Machine-learning estimates, not calculations

Q: What does ML-predicted HSE06 give for La on Zr's site next to Mn on Zr's site in monoclinic ZrO2 (P21/c)?
A: The binding energy (positive if they attract) (La_Zr(0) + Mn_Zr(+2) → La_Zr–Mn_Zr(+2)) is 0.5 eV.

Q: What does ML-HSE06 give for the (C_Ga–Ga_i) defect complex in alpha-GaN?
A: The binding energy (positive if they attract) (Fermi level at the valence band's top) is 1 eV.

Q: What does ML-HSE06 give for the (Ca_Al–Zn_Al) defect complex in alpha-Al2O3?
A: The binding energy (positive if they attract) (between neutral defects) is 0.58 eV.

Task: estimate the ML-HSE06 result for Re on C's site next to interstitial Mn in 4H-SiC (P63mc).
Answer: binding energy (positive if they attract) (Fermi level at mid-gap) 0.77 eV